Estimates for ideal, clean interfaces

Compound & Method & Remark & Result \\
\hline
Ti-terminated 312 MAX-structured Ti3SiC2 (0001)/Pb (001) interface & estimated r²SCAN+rVV10 & this method has passed no lab check, and failed one on pairs that react & ideal work of separation (W_sep) 2.5 J m⁻² \\
Fm-3m SnF3(100) on F-43m TiCoSb(100) & estimated r²SCAN+rVV10 & - & separation work 1 J m⁻² \\
R-3m As(0001) on P63mc AlN(0001)A & estimated r²SCAN+rVV10 & this method failed a lab check: work of separation & separation work 1.7 J m⁻² \\
hexagonal Ru (0001)/cubic Pb (100) interface & estimated r²SCAN+rVV10 & - & separation work 2.3 J m⁻² \\
orthorhombic Ag2SeO4 (001)/SiC (111)B (F-43m) interface & estimated r²SCAN+rVV10 & - & separation work 4.2 J m⁻² \\
tetragonal V8N (100)/tetragonal CuGaTe2 (110) interface & estimated r²SCAN+rVV10 & this method failed a lab check: work of separation & separation work 2.7 J m⁻² \\
tetragonal MoO2 (100)/cubic ScSe (100) interface & estimated r²SCAN+rVV10 & - & separation work 1.9 J m⁻² \\
tetragonal TaAs (001)/tetragonal ZrH2 (101) interface & estimated r²SCAN+rVV10 & - & separation work 3 J m⁻² \\
hexagonal NbN (10-10)/cubic YH2 (110) interface & estimated r²SCAN+rVV10 & - & separation work 2.1 J m⁻² \\
hexagonal Ho (0001)/hexagonal Sc2O2S (0001) interface & estimated r²SCAN+rVV10 & this method failed a lab check: work of separation & separation work 2.1 J m⁻² \\
cubic Fe (111)/cubic PbTe (111) interface & estimated r²SCAN+rVV10 & this method failed a lab check: work of separation & separation work 1.8 J m⁻² \\
P63/mmc Ti(0001) on Pm-3m TlCl(110) & estimated r²SCAN+rVV10 & this method failed a lab check: work of separation & separation work 1.7 J m⁻² \\
cubic Co2FeAl (110)/hexagonal Tb (10-10) interface & estimated r²SCAN+rVV10 & - & separation work 3.4 J m⁻² \\
cubic ScPd3 (100)/tetragonal Ta2B (001) interface & estimated r²SCAN+rVV10 & - & separation work 4.8 J m⁻² \\
cubic VRh3 (110)/cubic Rh (111) interface & estimated r²SCAN+rVV10 & - & separation work 4.9 J m⁻² \\
tetragonal Ti5Se4 (110)/cubic Li (111) interface & estimated r²SCAN+rVV10 & - & separation work 1.1 J m⁻² \\